Estimates for ideal, clean interfaces

YPd3(111) covered by LaPt2(111) by ML-estimated r²SCAN+rVV10 -> separation work 3.2 J m-2